Learned estimates of DFT results for real and hypothetical materials

[ML-r2SCAN+rVV10] interface between Be(0001) and La-ended La₂SiO₅(010) (X1 oxyorthosilicate type): equilibrium interfacial distance d0 = 2.07 Å